To the reader: each result here is what a machine-learned model estimates the named functional would give, not a calculation or measurement. Some random noise has been added.

Entry for the first-neighbour pair formed by a single Bi atom replacing Sb and Mg substituting for Ga in GaSb (F-43m) (remark: all defects neutral): ML-HSE06 pair binding energy = 0.5 eV.
With ML-HSE06, the binding energy of the added interstitial for the complex formed when Mn at an interstitial site joins the Zn4V complex in Ge (Fd-3m) (remark: all defects neutral) is about 2.05 eV.
Going by ML-HSE06, the pair binding energy (energy of the isolated neutral defects minus that of the neutral pair) for a pair of adjacent defects in Si comprising substitutional Se and a single Ta atom replacing Si should be 1.67 eV.
System: Pd on the Si sublattice and one Ga atom in place of a host Ge atom in adjacent positions in the SiGe, ordered as zinc blende (the real alloy is random) lattice; functional: ML-HSE06; binding energy (cost of moving the two defects far apart, all species neutral): 0.9 eV.
With the ML-r2SCAN functional, the relaxed work of separation for the Bi(0001)/fluorite-type CoSi2(110) stack with 5.9e14 atoms/cm² of S between the layers (remark: not checked against measurements) works out to 0.05 J/m².
In the case of Cu(001) on rock salt-type ZrN(001) with an amount of C equivalent to 1/2 ML between them (remark: this method has passed no lab check, and failed one on pairs that react), the film-substrate work of separation (including relaxation, with the impurity remaining on the surface where it is more stable) from ML-r2SCAN+rVV10 is 2.0 J/m².
Based on ML-r2SCAN+rVV10, the relaxed work of separation (impurity left on the energetically preferred surface) for an interface holding a sheet density of 9.3e14 F atoms per cm² between Nb(110) and anti-rutile-type Ti2N(111) (remark: this method has passed no lab check, and failed one on pairs that react) is estimated at about 0.80 J/m2.
For an extra Zn atom between lattice sites as a nearest neighbour of a single Sc atom replacing Hf in HfSiO4 (I41/amd), ML-HSE06 gives the association energy (energy released on pairing, with all species neutral) as about 6.2 eV.
We consider the Zr_i defect at an interface site in the K/Si(111) stack (remark: an idealized interface), for which the ML-r2SCAN segregation energy (energy change on moving the dopant from inside the semiconductor to its most stable interface site) is about -1.4 eV.
Note that the ML-r2SCAN work of separation (relaxed separated slabs minus the joined interface, per unit area, with the impurity on its preferred side) for the interface between In(101) and LiNbO3(11-20) (lithium niobate structure) containing 8.6 atoms/nm² of S (remark: not checked against measurements) is 0.54 J/m2.
Property: pairwise binding energy; system: Al on the In sublattice immediately neighbouring a single P atom replacing O in bixbyite In2O3 (remark: all defects neutral); ML-HSE06 value: 0.32 eV.
With ML-r2SCAN, the segregation energy per atom (most stable interface position minus a position inside the semiconductor) for the Sn-on-Si substitution at the interface that SiGe(110) forms with Nb (remark: an idealized interface) is about -0.24 eV.
ML-HSE06 binding energy for a defect pair in WS2 (P63/mmc) with Cr at a site normally held by W next to an empty S lattice site (remark: all defects neutral): 0.44 eV.
If you need the relaxed work of separation (impurity left on the energetically preferred surface) for Fe(110) on O-ended PdCoO2(0001) (delafossite structure) with 1/2 ML of C where the two meet (remark: this method has passed no lab check, and failed one on pairs that react), ML-r2SCAN+rVV10 gives 2.9 J/m².
